Sc8Mn15Hg2Ge7C8 in Cmm2 by ML-r2SCAN meta-GGA → width of hyperbolic range 0.000 eV